Estimated by a model fitted to DFT

Fm-3m SrCl2(111) on F-43m InAs(111)A; ML-estimated r²SCAN+rVV10; work of separation: 0.25 J/m²
Pm-3m YZn(110) on P4132 Ta3Al2C(110); ML-estimated r²SCAN+rVV10; work of separation: 3.34 J/m²
Pmc21 ScAlN2(110) [wurtzite (10-10)] on Fm-3m Rb2PtCl6(110); ML-estimated r²SCAN+rVV10; work of separation: 0.79 J/m²
SrMoO<sub>4</sub>(101) (I4<sub>1</sub>/a) deposited on NbBO<sub>4</sub>(100) (I4<sub>1</sub>/amd); ML-estimated r²SCAN+rVV10; work of separation: 0.79 J/m²
ZrB<sub>12</sub>(100) (Fm-3m) deposited on Bi<sub>2</sub>Te<sub>2</sub>Se(0001) (R-3m); ML-estimated r²SCAN+rVV10 (remark: this method failed a lab check: work of separation); work of separation: 0.72 J/m²
Ba<sub>5</sub>Nb<sub>4</sub>O<sub>15</sub>(0001) (P-3m1) deposited on ZnGa<sub>2</sub>O<sub>4</sub>(111) (Fd-3m); ML-estimated r²SCAN+rVV10; work of separation: 2.08 J/m²
R-3m LiCoO2(0001) on R-3m Ba3P2O8(0001); ML-estimated r²SCAN+rVV10; work of separation: 1.57 J/m²
Xe(111) (Fm-3m) deposited on GaP(111)B (F-43m); ML-estimated r²SCAN+rVV10; work of separation: 0.18 J/m²
PrHg(100) (Pm-3m) deposited on ZrB<sub>2</sub>(0001) (P6/mmm); ML-estimated r²SCAN+rVV10; work of separation: 3.98 J/m²
SrNbO<sub>3</sub>(010) (Pnma) deposited on SrZnF<sub>4</sub>(001) (I4<sub>1</sub>/a); ML-estimated r²SCAN+rVV10 (remark: this method failed a lab check: work of separation); work of separation: 1.53 J/m²
Ca(111) coating on MgCO<sub>3</sub>(10−14); ML-estimated r²SCAN+rVV10 (remark: this method failed a lab check: a work of adhesion's change between two substrates); work of separation: 0.59 J/m²
La(0001) (P6<sub>3</sub>/mmc) deposited on ZrCl<sub>2</sub>(0001) (R3m); ML-estimated r²SCAN+rVV10 (remark: this method failed a lab check: work of separation); work of separation: 0.38 J/m²
PtSe<sub>2</sub>(0001) (P-3m1) deposited on NbB<sub>2</sub>(11-20) (P6/mmm); ML-estimated r²SCAN+rVV10; work of separation: 1.06 J/m²
LaMg<sub>2</sub>(111) (Fd-3m) deposited on CoB(001) (Pnma); ML-estimated r²SCAN+rVV10; work of separation: 3.8 J/m²
R-3m Y2C(10-14) on Fm-3m ZrN(100); ML-estimated r²SCAN+rVV10; work of separation: 2.01 J/m²
RuO<sub>2</sub>(101) (P4<sub>2</sub>/mnm) deposited on YPo(100) (Fm-3m); ML-estimated r²SCAN+rVV10; work of separation: 2.83 J/m²
IrO<sub>2</sub>(101) (P4<sub>2</sub>/mnm) deposited on WC(10-10) (P-6m2); ML-estimated r²SCAN+rVV10; work of separation: 3.13 J/m²
P21/m HfTe3(001) on I-42d CuInSe2(110); ML-estimated r²SCAN+rVV10 (remark: this method failed a lab check: work of separation); work of separation: 0.4 J/m²
TiIr<sub>3</sub>(110) (Pm-3m) deposited on NiSi<sub>2</sub>(110) (Fm-3m); ML-estimated r²SCAN+rVV10; work of separation: 4.83 J/m²
TaMoN(001) (P4/nmm) deposited on NaF(100) (Fm-3m); ML-estimated r²SCAN+rVV10 (remark: this method failed a lab check: work of separation); work of separation: 1.62 J/m²
P63/mmc LaSeF(0001) on P63/mmc WS2(0001); ML-estimated r²SCAN+rVV10; work of separation: 0.23 J/m²
In(001) (I4/mmm) deposited on DyH<sub>2</sub>(111) (Fm-3m); ML-estimated r²SCAN+rVV10; work of separation: 1.34 J/m²
P-3m1 ZrS2(0001) on R-3m CsICl2(11-20); ML-estimated r²SCAN+rVV10; work of separation: 0.21 J/m²
Ta(100) (Im-3m) deposited on CaGa<sub>2</sub>As<sub>2</sub>(11-20) (R-3m); ML-estimated r²SCAN+rVV10 (remark: this method failed a lab check: work of separation); work of separation: 2.64 J/m²